Output of a DFT surrogate.

formula, space group, functional, remark, result
Ca11HfC24, C2/m, ML-r2SCAN, -, bulk modulus B_0 80 GPa
amorphous As44Ge10Se46, -, ML-r²SCAN+rVV10, a learned potential made the glass, elastic modulus (E) 18 GPa